Properties predicted by machine learning (not first-principles results)

In₀.₂₅Ga₀.₇₅As₀.₆₈₇₅Sb₀.₃₁₂₅/InAs₀.₅P₀.₅ heterostructure, coherently strained to (001)-oriented InP by ML-HSE06 + spin-orbit coupling (remark: this method failed a lab check) -> hole barrier from the first layer into the second 0.44 eV